Machine-learning estimates (not calculations).

ML-r²SCAN+rVV10 predicts that Ag2Cl4CsTl in P4/mcc has a compression modulus of 27.8 GPa.
ML-DFT (r2SCAN) gives glassy Sn0.67Al0.16Y0.14Ge0.03O1.85 (remark: a learned potential made the glass) a DC dielectric constant of 14.2.
ML-r²SCAN+rVV10 gives glassy Te0.31In0.29Zn0.27Si0.13O1.585 (remark: a learned potential made the glass) an energy of formation ΔEf of -1.76 eV atom⁻¹.
ML-DFT (r2SCAN) predicts that the YIn3/N-terminated diamond(111) interface has an interfacial energy γ of 3.89 J/m^2.
ML-HSE06+D3 predicts that AgCl4Sc in Pbca has a predicted E_gap of 4.06 eV.
ML-DFT (r2SCAN) predicts that YCu3Ge2 in Cm has a compression modulus of 111 GPa.
ML-r²SCAN+rVV10 with HSE06 band edges predicts that Ni(111) on a CdF2(111) substrate has a ΦBn of 0.55 eV.
ML-HSE06 + SOC predicts that the interface of In0.25Ga0.75As0.4375P0.5625 with GaSb0.5P0.5, pseudomorphic on In0.3125Ga0.6875As(001) (remark: this method failed a lab check) has a conduction band offset (second layer relative to the first layer) of 0.39 eV.
ML-hybrid DFT (HSE06) gives InRh2Sn2 in Pmmn a predicted E_gap of 0.00 eV.
ML-DFT (r2SCAN) gives Mo17FeGa36 in P4/mmm a compression modulus of 160 GPa.
ML-DFT (r2SCAN) gives NaCd6AsIr3O17 in P21 a static relative permittivity of 21.1.
ML-DFT (r2SCAN) gives the PdGa5/c-BN(001) interface an interfacial energy γ of 4.17 J/m^2.
ML-r²SCAN with hybrid band edges gives amorphous Ti0.6Be0.4O1.6 on GaN (remark: a learned potential made the glass; this method failed a lab check) an electron barrier height of 0.82 eV.
ML-DFT (r2SCAN) predicts that an isolated Ge impurity in manganese metal in Im-3m has a dissolution energy from the elemental solute of -0.51 eV.
ML-DFT (r2SCAN) gives a largely disordered AlMg/amorphous Al2O3 gate stack, with 4.5 O/nm² at the interface (remark: a learned potential made the glass; this method failed a lab check) an effective gate work function φm,eff of 3.14 eV.
ML-r²SCAN+rVV10 gives the Ag2BaS2(0001) (P-3m1)/Pm(0001) (P63/mmc) interface (remark: this method failed a lab check) an interfacial work of separation of 2.40 J/m^2.
ML-DFT (r2SCAN) gives amorphous SiO2/HfO2 with an oxide layer of 75% Tl and 25% Po (remark: a learned potential made the glass; this method failed a lab check; the HfO2 is largely crystalline) a threshold voltage shift ΔVth of -1.128 V.
ML-r²SCAN+rVV10 gives AuFeSe2 in Pna21 a static relative permittivity of 15.0.
ML-DFT (r2SCAN) gives Pd3Se4Zn in P-43n an enthalpy of formation of -0.44 eV atom⁻¹.
ML-r²SCAN+rVV10 gives Cs3Hf12N16 in P321 a predicted E_gap of 0.00 eV.
ML-hybrid DFT (HSE06) gives oxygen at the boron position in boron monoarsenide in F-43m (remark: further charges may be stable) a charge-state transition level (0/+1) referenced to the VBM of 0.26 eV.
ML-DFT (r2SCAN) gives melt-quenched amorphous B17Ca3Fe80 (remark: a learned potential made the glass) a dens. of 7.00 g/cm^3.
ML-DFT (r2SCAN) gives Ca2Ga in Pnma a plasma frequency ωp of 2.04 eV.
ML-r²SCAN+rVV10 gives Br7Nb3Se5 in P21/m a modulus of rigidity (G) of 10.7 GPa.